Throughout this document, values are a machine-learned model's estimates of what the named functional would produce, not calculations or measurements. Some random noise has been added.

The short answer is that the estimated r2SCAN best-site segregation energy for LaGe (relaxed from COD 7222537) on Ge (001) with an interstitial Mo atom at the interface (remark: an idealized interface) is -2.23 eV.
In the estimated r2SCAN description of an interstitial N atom located at the Si (111)/ScSi (CrB type) boundary (remark: an idealized interface), the solute segregation energy (energy with the dopant at its preferred interface site less that with it in the semiconductor) is about -2.65 eV.
Within the estimated r2SCAN approximation, the interface segregation energy (referenced to the dopant inside the semiconductor, negative if the best interface site attracts it) for Al occupying one Si site at the interface that Si (001) forms with YGe (remark: an idealized interface) takes the value about -1.3 eV.
Note on As at a site normally held by Si at the interface between a-Al0.6Nd0.4O1.5 and Si (001) (remark: an idealized interface; a learned potential made the glass): solute segregation energy (energy with the dopant at its preferred interface site less that with it in the semiconductor) with estimated r2SCAN is -0.4 eV.
For a system consisting of interstitial H at the plane of contact between PdSn3 and Si (110) (remark: an idealized interface), the estimated r2SCAN interface segregation energy (referenced to the dopant inside the semiconductor, negative if the best interface site attracts it) is -1.4 eV.
The predicted bulk-to-interface segregation energy for the LaB6/Si (111) interface with the In_Si substitutional defect (remark: an idealized interface), using estimated r2SCAN, is -1.5 eV.
With estimated r2SCAN, the segregation energy (energy change on moving the dopant from inside the semiconductor to its most stable interface site) for an interface between a-Al0.7Ca0.3O1.35 and SiGe3 (001) containing one Ti atom in an interstitial position (remark: an idealized interface; a learned potential made the glass) is -4.7 eV.
Within estimated r2SCAN, the minimum segregation energy (interface minus semiconductor interior, at the most favourable site) for a single Fe interstitial at the buried interface of NbGe2-covered SiGe (110) (remark: an idealized interface) comes to -2.31 eV.
Note on Mn at an interstitial site at the VPt/SiGe (110) interface (remark: an idealized interface): interface segregation energy (referenced to the dopant inside the semiconductor, negative if the best interface site attracts it) with estimated r2SCAN is -1.78 eV.
